Estimates, from a fitted model

Each compound, then its ML-estimated heat of formation [eV/atom]
tantalum germanide (Ta$_5$Ge$_3$): -0.40
Zn-Sn compound ZnSn: -0.02
Ag-W compound AgW$_3$: 0.31
europium aluminum silicide (EuAl$_8$Si$_4$): -0.18
thallium copper selenide (TlCu$_3$Se$_2$) [C2/m]: -0.23
Cs2Zr3Cl14: -2.19
yttrium tungstate: -2.76
K-Ga compound KGa: -0.18
lanthanum monoxide: -3.13
lithium cobalt oxide (Li$_4$CoO$_3$): -1.90
Ho-In compound Ho$_3$In: -0.40
scandium niobium carbide (ScNb$_2$C): -0.50
SiW$_2$: -0.16
Si$_2$Au: -0.03
rubidium magnesium fluoride (Rb$_2$MgF$_4$): -3.40
CdAlSiO4F: -2.92